formula	method	remark	hole barrier from the first layer into the second [eV]
GaAs–HgₓCd₁₋ₓS (x = 0.25) heterointerface on Ge(110)	ML-HSE06+SOC	this method failed a lab check	1.04
GaAs₁₋ₓSbₓ (x = 0.5)–InP heterointerface on InP(110)	ML-HSE06+SOC	this method failed a lab check	0.82
InAs0.375P0.625/GaAs0.8125P0.1875 on AlP0.5625Sb0.4375(001)	ML-HSE06+SOC	this method failed a lab check	-0.15
GaAs₁₋ₓSbₓ (x = 0.75)–InAs heterointerface on InAs₀.₃₁₂₅P₀.₆₈₇₅(110)	ML-HSE06+SOC	this method failed a lab check	0.44
AlN/In0.25Al0.125Ga0.625N on GaN(0001)	ML-HSE06+SOC	this method failed a lab check	-0.71
In₀.₁₂₅Ga₀.₈₇₅As₀.₆₂₅Sb₀.₃₇₅–GaAs₁₋ₓPₓ (x = 0.4375) heterointerface on InP(001)	ML-HSE06+SOC	this method failed a lab check	0.26
Al₀.₂₅Ga₀.₇₅As₀.₈₇₅P₀.₁₂₅–In₀.₃₁₂₅Ga₀.₆₈₇₅As₀.₃₁₂₅P₀.₆₈₇₅ heterointerface on GaAs(001)	ML-HSE06+SOC	this method failed a lab check	0.09
InₓAl₁₋ₓP (x = 0.0625)–GaAs₁₋ₓSbₓ (x = 0.375) heterointerface on GaAs(001)	ML-HSE06+SOC	this method failed a lab check	-1.45
In₀.₃₇₅Ga₀.₆₂₅As₀.₃₇₅Sb₀.₆₂₅–In₀.₅Al₀.₁₂₅Ga₀.₃₇₅As₀.₁₂₅Sb₀.₈₇₅ heterointerface on In₀.₉₃₇₅Ga₀.₀₆₂₅As(110)	ML-HSE06+SOC	this method failed a lab check	-0.23
In0.0625Al0.6875Ga0.25As0.75Sb0.25/In0.8125Al0.1875As on InP(110)	ML-HSE06+SOC	this method failed a lab check	-0.05
GaSb–In₀.₄₃₇₅Ga₀.₅₆₂₅P₀.₄₃₇₅Sb₀.₅₆₂₅ heterointerface on ZnTe(001)	ML-HSE06+SOC	this method failed a lab check	0.29
In₀.₄₃₇₅Ga₀.₅₆₂₅As₀.₈₇₅P₀.₁₂₅–InₓGa₁₋ₓAs (x = 0.125) heterointerface on InP(001)	ML-HSE06+SOC	this method failed a lab check	-0.14
In₀.₈₁₂₅Al₀.₁₈₇₅P₀.₄₃₇₅Sb₀.₅₆₂₅–Zn₀.₈₁₂₅Cd₀.₁₈₇₅S₀.₄₃₇₅Te₀.₅₆₂₅ heterointerface on InP(001)	ML-HSE06+SOC	this method failed a lab check	0.88
GaAs₁₋ₓPₓ (x = 0.5625)–InₓAl₁₋ₓP (x = 0.3125) heterointerface on GaP(001)	ML-HSE06+SOC	this method failed a lab check	0.58
InₓGa₁₋ₓP (x = 0.125)–In₀.₁₂₅Ga₀.₈₇₅As₀.₄₃₇₅P₀.₅₆₂₅ heterointerface on GaAs(001)	ML-HSE06+SOC	this method failed a lab check	-0.13
Al0.4375Ga0.5625As0.5Sb0.5/GaAs0.5P0.5 on GaAs(001)	ML-HSE06+SOC	this method failed a lab check	0.60